Machine-learning estimates, not calculations

Q: What does ML-predicted r2SCAN+rVV10 give for a Co2FeAl(100)/Te2SO7(010) junction (remark: this method failed a lab check: work of separation)?
A: The work of separation is 0.76 J/m².

Q: What does ML-predicted r2SCAN+rVV10 give for a TaSi2(0001)/Y4C5(010) junction?
A: The work of separation is 3.16 J/m².

Task: estimate the ML-predicted r2SCAN+rVV10 result for a PtCoO2(0001)/Pd(110) junction.
Answer: work of separation 4.43 J/m²

Q: What does ML-predicted r2SCAN+rVV10 give for a Sb(0001)/Ti2InN(0001) junction?
A: The work of separation is 2.06 J/m².